Calculated results with some random noise added

## zircon, ZrSiO4, Si vacancy
approximate HSE06 results
remark: v_Si(0) can rearrange into a lower defect; the host may rearrange around v_Si(0); the host may rearrange around v_Si(-1); v_Si can rearrange into a lower defect
0/-1 ionization level above the VBM: 1.91 eV

## orthorhombic Si2N2O, Al on Si's site next to P on Si's site
approximate HSE06 results
thermodynamic charge transition level (+1/0) from the valence band: -0.38 eV

## monoclinic ZrO2 (P21/c), Ge on Zr's site next to Hf on Zr's site
approximate HSE06 results
complex binding energy, Ge_Zr(0) + Hf_Zr(0) → Ge_Zr–Hf_Zr(0): 0.1 eV

## bulk 2H-MoS2, Nb atom occupying a Mo site paired with a Se_S substitution
approximate HSE06 results
binding energy (attraction positive) for Nb_Mo(-1) + Se_S(0) → Nb_Mo–Se_S(-1): -0.17 eV

## quartz-type GeO2, nearest-neighbor pair of Si in place of one Ge atom and Al substituting for Ge
approximate HSE06 results
fixed-charge binding energy (q = -1): 0.17 eV

## 4H-SiC, S on C's site next to Ti on Si's site
approximate HSE06 results
binding energy (positive if they attract) (Fermi level at the valence band's top): 0.79 eV

## zinc-blende GaP (F-43m), nearest-neighbour pair of a vacant Ga site and Cd occupying one Ga site
approximate HSE06 results
remark: Cd_Ga–v_Ga(0) can rearrange into a lower defect; the host may rearrange around Cd_Ga–v_Ga(0); Cd_Ga–v_Ga can rearrange into a lower defect; v_Ga can rearrange into a lower defect
binding energy of the complex formed via Cd_Ga(-1) + v_Ga(0) + h⁺ → Cd_Ga–v_Ga(0): 2.08 eV

## zinc-blende GaAs, substitutional S on the As site directly beside a single Be atom replacing Ga
approximate HSE06 results
Fermi-level-dependent binding energy at mid-gap: 0.18 eV

## zinc-blende BAs, Si occupying one B site immediately neighbouring As at a site normally held by B
approximate HSE06 results
energy lowering upon pairing, As_B(0) + Si_B(+1) + e⁻ → As_B–Si_B(0): 0.4 eV

## orthorhombic nickel monosilicide (Pnma, No. 62), nickel-vacancy-assisted migration of nickel-site vanadium
approximate r²SCAN results
remark: The search reached its limit of time before it had tried every likely hop, so a lower path is likelier than usual
migration barrier (along [0 1 0]): 2.11 eV

## Y3Al5O12 (Ia-3d), interstitially diffusing Si [+4], garnet
approximate r2SCAN results
energy barrier for diffusion (excluding formation) (in all three dimensions): 1.8 eV

## diamond cubic Si, Zn substituting for Si as a nearest neighbour of interstitial Na
approximate HSE06 results
transition level above valence band (0/-1): 0.14 eV

## wurtzite ZnO, Mg on Zn's site next to interstitial Zn
approximate HSE06 results
remark: Mg_Zn–Zn_i(+2) has rearranged away from the named sites
binding energy when E_F lies at mid-gap: 0.19 eV

## 2H-WSe2 (P63/mmc), complex of niobium in place of one tungsten atom and a missing tungsten atom
approximate HSE06 results
binding energy (attraction positive) for Nb_W(-1) + v_W(0) + h⁺ → Nb_W–v_W(0): 0.78 eV

## θ-Al2O3, nearest-neighbor pair of magnesium on the aluminum site and a gallium atom occupying an aluminum site
approximate HSE06 results
transition level below conduction band (+1/0): 6.72 eV

## monoclinic HfO2, S on O's site next to W on Hf's site
approximate HSE06 results
remark: a level of S_O–W_Hf may be missing
energy lowering upon pairing, S_O(0) + W_Hf(0) → S_O–W_Hf(0): 0.85 eV

## c-In2O3, complex of a Ga_In substitution and zirconium replacing an indium atom
approximate HSE06 results
neutral complex dissociation energy: 0.37 eV

## low quartz (SiO2), Mg at a Si site paired with a Li_i interstitial
approximate HSE06 results
(+1/0) level measured from the valence band maximum: 1.5 eV

## β-Ga2O3, nearest-neighbor pair of a Zr atom occupying a Ga site and Sn replacing a Ga atom
approximate HSE06 results
defect-pair binding energy for Sn_Ga(+1) + Zr_Ga(+1) → Sn_Ga–Zr_Ga(+2): -0.45 eV

## fluorite CaF2, -2 state of Be on the Ca site paired with a Ca vacancy
approximate r2SCAN results
migration barrier (in all three dimensions): 1.63 eV

## diamond, nearest-neighbor pair of substitutional Sn on the C sublattice and an O_C substitution
approximate HSE06 results
energy gain upon O_C(+1) + Sn_C(0) → O_C–Sn_C(+1): 2.98 eV

## wurtzite GaN, iron replacing a gallium atom paired with magnesium in place of one gallium atom
approximate HSE06 results
binding energy with pair and constituents neutral: 0.36 eV

## periclase (MgO), Li on Mg's site next to Ti on Mg's site
approximate HSE06 results
depth of the +1/0 level below the CBM: 3.17 eV

## HfSiO4 (I41/amd), P on Si's site next to a vacancy of O
approximate HSE06 results
association energy for P_Si(-1) + v_O(0) → P_Si–v_O(-1): 0.78 eV

## zinc-blende GaSb, vacancy on the Ga site paired with an extra, interstitial H atom
approximate HSE06 results
-1/-2 transition level relative to the CBM (downward): 0.48 eV

## SiGe, ordered as zinc blende (the real alloy is random), nearest-neighbor pair of a F atom at an interstitial site and Sn in place of one Ge atom
approximate HSE06 results
remark: Sn_Ge(0) can rearrange into a lower defect; F_i can rearrange into a lower defect
binding energy associated with Sn_Ge(0) + F_i(-1) → Sn_Ge–F_i(-1): -0.14 eV

## beta-Si3N4 (P63/m), first-neighbour pair formed by P occupying one Si site and Mg on the Si sublattice
approximate HSE06 results
location of ε(+1/0) above the valence band edge: 0.05 eV

## SrTiO3 (I4/mcm), interstitial Co atom, q = +3, tetragonal, unpaired electrons: 2
approximate HSE06 results
remark: If the spin changes on the way, to 4 unpaired electrons, the barrier in HSE06 could be as low as 1.76 eV
migration barrier (in all three dimensions): 1.83 eV

## BN, Ti interstitial with charge +2, zinc-blende
approximate r2SCAN results
kinetic barrier to long-range diffusion (in all three dimensions): 1.2 eV

## AlN (P63mc), diffusing Co interstitials with charge +1, wurtzite, unpaired electrons: 2
approximate r2SCAN results
diffusion barrier (within the (0 0 1) plane): 1.71 eV

## bcc W, F on interstitial sites
approximate r2SCAN results
migration barrier (in all three dimensions): 0.11 eV

## Ir, Ru on the Ir site paired with a Ir vacancy, fcc
approximate r2SCAN results
hopping barrier for long-range diffusion (in all three dimensions): 2.74 eV